* C2/m As2Te3(001) on P42/mnm CoF2(100), fit 3: ML-r2SCAN+rVV10 with HSE06 band edges conduction band lineup (film measured from the substrate) -1.67 eV
* P-3m1 MgCl2(0001)/I4/mmm Ca4Sb2O(001) heterointerface: ML-r2SCAN+rVV10 with HSE06 band edges conduction band lineup (film measured from the substrate) 0.29 eV
* F-43m CdSe(110)/P63mc ZnO(11-20) heterointerface: ML-r2SCAN+rVV10 with HSE06 band edges conduction band lineup (film measured from the substrate) -0.10 eV
* Fm-3m Li2S(111)/R3m MoS2(0001) heterointerface: ML-r2SCAN+rVV10 with HSE06 band edges conduction band lineup (film measured from the substrate) 3.15 eV
* Fm-3m NaBr(100)/Pnma MoO3(100) heterointerface: ML-r2SCAN+rVV10 with HSE06 band edges conduction band lineup (film measured from the substrate) 4.39 eV
* P-4m2 AlGaAs2(100) [zincblende (110)] on Pnma GeS(100): ML-r2SCAN+rVV10 with HSE06 band edges conduction band lineup (film measured from the substrate) 0.14 eV
* R-3m KLaO2(0001)/Pm-3m CsPbCl3(110) heterointerface: ML-r2SCAN+rVV10 with HSE06 band edges conduction band lineup (film measured from the substrate) 4.23 eV
* Pnma SrCaSn(100)/I4/mmm CaO2(001) heterointerface: ML-r2SCAN+rVV10 with HSE06 band edges conduction band lineup (film measured from the substrate) -1.33 eV